Rough figures, taken from calculations and perturbed at random

According to approximate hybrid DFT (HSE06), the Ge-vacancy pair (Ge_Ga–V_N) in wurtzite GaN (P63mc) has an E_bind (isolated defects minus complex) for neutral pair from neutral constituents of 1.11 eV.
At the approximate hybrid DFT (HSE06) level, the Ga-Ga pair (Ga_As–Ga_As) in ZB GaAs shows an E_bind (isolated defects minus complex) for Ga_As (q = -1) + Ga_As (q = 0) → (Ga_As-Ga_As) (q = -1) of 0.74 eV.
According to approximate hybrid DFT (HSE06), the Si-vacancy pair (Si_N–V_N) in β-Si3N4 has an E_bind (isolated defects minus complex) for Si_N (q = +1) + V_N (q = -1) → (Si_N-V_N) (q = 0) of 2.76 eV.
At the approximate hybrid DFT (HSE06) level, the O-H pair (O_N–H_i) in hexagonal BN shows an E_bind (isolated defects minus complex) for neutral pair from neutral constituents of 4.21 eV.
According to approximate hybrid DFT (HSE06), the Mg-N pair (Mg_Al–N_O) in corundum (Al2O3) (remark: Mg_Al–N_O(-2) is lower with its parts further apart) has an E_bind (isolated defects minus complex) for EF = Ev + Eg/2 of -0.66 eV.
At the approximate hybrid DFT (HSE06) level, the C-vacancy pair (C_Si–V_Si) in alpha-quartz SiO2 (remark: C_Si–v_Si(-2) has rearranged away from the named sites; the host may rearrange around C_Si–v_Si(-2); C_Si–v_Si(-2) may not be converged; C_Si–v_Si can rearrange into a lower defect; the host may rearrange around v_Si(-2)) shows an E_bind (isolated defects minus complex) for C_Si (q = 0) + V_Si (q = -2) → (C_Si-V_Si) (q = -2) of 1.14 eV.
According to approximate hybrid DFT (HSE06), the C-Ti pair (C_O–Ti_Ga) in β-Ga2O3 (C2/m) has an E_bind (isolated defects minus complex) for C_O (q = 0) + Ti_Ga (q = +1) → (C_O-Ti_Ga) (q = +1) of 0.33 eV.
At the approximate hybrid DFT (HSE06) level, the Al-Al pair (Al_Zn–Al_Zn) in zincblende ZnS shows an E_bind (isolated defects minus complex) for neutral pair from neutral constituents of 0.02 eV.